| Formula | Symmetry | Case | Functional | Remark | Result |
|---|---|---|---|---|---|
| VGe2 on InGaAs2(001) | - | - | ML-r2SCAN with HSE06 band edges | this method failed a lab check | n-type SBH -0.1 eV |
| Cs3IrO5 (cesium iridium oxide) | Cmcm | neutral oxygen-site vacancy (VO), O-rich | ML-r2SCAN | - | energy of formation 0.9 eV |
| a-Si–Zr–O–N (31.3 at.% Si, 8.3 at.% Zr, 22.3 at.% O and 38 at.% N) | - | - | ML-r2SCAN+rVV10 | a learned potential made the glass | Young's modulus 167 GPa |
| monolayer h-BN on Nb2CS2 | - | - | ML-r2SCAN+rVV10 with HSE06 band edges | this method failed a lab check | n-type SBH 4.0 eV |
| a-Si–Al–Y–O (18.5 at.% Si, 15.6 at.% Al, 2.2 at.% Y and 63.7 at.% O) | - | - | an ML model of a learned potential | - | mass density (ρ) 2.6 g/cm^3 |
| hexagonal BeO (11-20) on a cubic antiperovskite Ca3PN (110) substrate | - | - | ML-r2SCAN+rVV10 with HSE06 band edges | - | hole barrier from the film into the substrate -6.3 eV |
| YMg3As3 (yttrium magnesium arsenide) | R-3 | magnesium interstitial migration, ion charge: 2, path: the easiest | ML-r2SCAN on a learned potential's paths | - | migration barrier 1.0 eV |
| zinc-blende aluminum antimonide | - | - | ML-r2SCAN+rVV10 | - | αV/3 at 300 K 4 ppm/K |
| Y-La-Ru compound YLa2Ru6 | P6/mmm | - | ML-r2SCAN | - | shear modulus 30 GPa |
| Ce-Pt compound CePt2 | Fd-3m | (331) slab | ML-r2SCAN | - | surface energy 1.5 J/m^2 |
| Y-Cu-Al-Sn compound YCuAlSn | Pmmm | - | ML-r2SCAN | - | bulk modulus 82 GPa |
| PbHfO3/KNbO3, strained to Sr0.5Pb0.5HfO3 (001) | - | - | an ML model of a dielectric-dependent hybrid + spin-orbit coupling | this method failed a lab check | electron barrier from the first layer into the second layer -1.3 eV |
| Hg0.3125Zn0.6875S0.3125Se0.6875/Ga0.25In0.75As, strained to Ge (110) | - | - | ML-HSE06 + spin-orbit coupling | this method failed a lab check | electron barrier from the first layer into the second layer 0.0 eV |
| GaAlSbAs | R3m | interstitial F | an ML model of the study of a defect (r2SCAN, against HSE06's band edges) | further charges may be stable | formation energy of the defect with the Fermi level at mid-gap, under growth conditions that favour it 1.8 eV |
| La2PaN3 (lanthanum protactinium nitride) | Immm | - | ML-r2SCAN | - | estimated band gap 0.0 eV |
| a-La–Si–O (37.2 at.% La, 2.4 at.% Si and 60.5 at.% O) | - | - | ML-r2SCAN with HSE06's shift | a learned potential made the glass; this method failed a lab check | estimated optical band gap (Tauc) 5.0 eV |